# Surrogate-model predictions (not first-principles results)

[ML-HSE06] monoclinic LaTaO4 (C2/c), Cl-on-O substitution (Cl_O) (remark: further charges may be stable): transition level ε(0/-1) measured from the VBM = 4.77 eV
[ML-r²SCAN+rVV10 with HSE06 band edges] orthorhombic MgCdTe2 (Pmn2_1), vanadium-on-Mg substitution (remark: further charges may be stable): transition level ε(0/-1) measured from the VBM = 2.49 eV
[ML-r²SCAN with HSE06 band edges] triclinic BaW2O7 (P-1), Fe-on-Ba substitution (Fe_Ba) (remark: further charges may be stable): transition level ε(0/-1) measured from the VBM = 3.51 eV
[ML-HSE06] Sr2GeSe4 (Ama2), Sb on Ge's site (remark: further charges may be stable): transition level ε(0/-1) measured from the VBM = 2.03 eV
[ML-HSE06] BiSb31O48 (P1), Ge on Sb's site (remark: further charges may be stable): transition level ε(0/-1) measured from the VBM = 0.98 eV
[ML-HSE06] trigonal MnScAlSe4 (P3m1), Al vacancy defect (Vac_Al) (remark: further charges may be stable): transition level ε(0/-1) measured from the VBM = 0.15 eV
[ML-r²SCAN+rVV10 with HSE06 band edges] BaZrSe3 (Pnma), Ta on Zr's site (remark: further charges may be stable): transition level ε(0/-1) measured from the VBM = 1.16 eV
[ML-r²SCAN with HSE06 band edges] trigonal BaNbSbO6 (P-31c), Si-on-Sb substitution (Si_Sb) (remark: further charges may be stable): transition level ε(0/-1) measured from the VBM = 1.65 eV
[ML-DD-RSH-CAM] orthorhombic C6H6AgClO4 (Cmcm), N-on-O substitution (N_O) (remark: further charges may be stable): transition level ε(0/-1) measured from the VBM = 3.13 eV
[ML-r²SCAN with HSE06 band edges] orthorhombic Ca11Ti3SnO19 (Pbam), K-on-O substitution (K_O) (remark: further charges may be stable): transition level ε(0/-1) measured from the VBM = 3.84 eV
[ML-r²SCAN with HSE06 band edges] cubic GaAl3P4 (P-43m), vanadium-on-Ga substitution (remark: further charges may be stable): transition level ε(0/-1) measured from the VBM = 2.05 eV
[ML-HSE06] Cs3Ba2NpSe6 (C2/m), P on Np's site (remark: further charges may be stable): transition level ε(0/-1) measured from the VBM = 1.20 eV
[ML-DD-RSH-CAM] trigonal LuYCu2O4 (P-3m1), N-on-O substitution (N_O) (remark: further charges may be stable): transition level ε(0/-1) measured from the VBM = 2.07 eV
[ML-r²SCAN+rVV10 with HSE06 band edges] rhombohedral RhGeTe3 (R-3), Sb-on-Te substitution (Sb_Te) (remark: further charges may be stable): transition level ε(0/-1) measured from the VBM = 0.04 eV
[ML-r²SCAN with HSE06 band edges] tetragonal SrMgSbF (P4/nmm), Li-on-Mg substitution (Li_Mg) (remark: further charges may be stable): transition level ε(0/-1) measured from the VBM = 0.03 eV
[ML-r²SCAN with HSE06 band edges] triclinic Cu2VO2(SbO4) (P-1), Ge-on-vanadium substitution (Ge_V) (remark: further charges may be stable): transition level ε(0/-1) measured from the VBM = 0.81 eV
[ML-HSE06] monoclinic InAl2Sb3 (Cc), C-on-Sb substitution (C_Sb) (remark: further charges may be stable): transition level ε(0/-1) measured from the VBM = 0.03 eV
[ML-DD-RSH-CAM] orthorhombic Rb2SiAs2 (Ibam), Ge-on-As substitution (Ge_As) (remark: further charges may be stable): transition level ε(0/-1) measured from the VBM = 1.23 eV
[ML-r²SCAN+rVV10 with HSE06 band edges] tetragonal FeGa2Se4 (I-4), K-on-Fe substitution (K_Fe) (remark: further charges may be stable): transition level ε(0/-1) measured from the VBM = 1.16 eV
[ML-HSE06] cubic MoN2 (Fd-3m), Nb-on-Mo substitution (Nb_Mo) (remark: further charges may be stable): transition level ε(0/-1) measured from the VBM = 0.27 eV
[ML-HSE06] orthorhombic Ba5Se4S (Immm), Fe-on-Ba substitution (Fe_Ba) (remark: further charges may be stable): transition level ε(0/-1) measured from the VBM = 2.55 eV
[ML-r²SCAN with HSE06 band edges] cubic GaAs (F-43m), Ge-on-As substitution (Ge_As) (remark: further charges may be stable): transition level ε(0/-1) measured from the VBM = 0.05 eV
[ML-r²SCAN with HSE06 band edges] Ba2LaBiO6 (C2/m), Pb on Bi's site (remark: further charges may be stable): transition level ε(0/-1) measured from the VBM = 1.08 eV
[ML-HSE06] triclinic Ag2VO2(NbO4) (P-1), Ag vacancy defect (Va_Ag) (remark: further charges may be stable): transition level ε(0/-1) measured from the VBM = 0.50 eV
[ML-HSE06] orthorhombic SrIn2S4 (Fddd), In antisite on the S site (In_S) (remark: further charges may be stable): transition level ε(0/-1) measured from the VBM = 2.64 eV
[ML-r²SCAN+rVV10 with HSE06 band edges] trigonal BaMg5Bi4 (P-3m1), Ba vacancy defect (Vac_Ba) (remark: further charges may be stable): transition level ε(0/-1) measured from the VBM = 0.00 eV
[ML-DD-RSH-CAM] monoclinic Ag2ZnSiS4 (Pc), C-on-S substitution (C_S) (remark: further charges may be stable): transition level ε(0/-1) measured from the VBM = 1.47 eV
[ML-HSE06] orthorhombic YbYS3 (Cmcm), P-on-S substitution (P_S) (remark: further charges may be stable): transition level ε(0/-1) measured from the VBM = 0.87 eV
[ML-HSE06] rhombohedral KNdS2 (R-3m), N-on-S substitution (N_S) (remark: further charges may be stable; 4f levels left out): transition level ε(0/-1) measured from the VBM = 1.00 eV
[ML-r²SCAN with HSE06 band edges] rhombohedral Al3O3N (R-3m), C-on-N substitution (C_N) (remark: further charges may be stable): transition level ε(0/-1) measured from the VBM = 2.84 eV
[ML-HSE06] cubic Li6TaNbSe8 (F-43m), Nb vacancy defect (Vac_Nb) (remark: further charges may be stable): transition level ε(0/-1) measured from the VBM = 1.73 eV
[ML-r²SCAN with HSE06 band edges] SrAu2O4 (I41/a), N on O's site (remark: further charges may be stable): transition level ε(0/-1) measured from the VBM = 2.60 eV